* a-SiO₂/a-HfO₂ interface with Ba–Lu oxide interlayer (cation ratio 75:25): ML-r²SCAN (remark: a learned potential made the glass; this method failed a lab check; the HfO2 is largely crystalline) shift in threshold voltage -1.128 V
* (11̄0)-oriented Ca₂Fe₂₂O₃₃ surface (#1): ML-r2SCAN+U γ_surf 1.15 J m-2
* La₃AlO₆ (#36): ML-r²SCAN elastic shear modulus 49 GPa
* Rh2Sn on AlN(10-10): ML-r2SCAN with HSE06 band edges (remark: this method failed a lab check) n-SBH 3.22 eV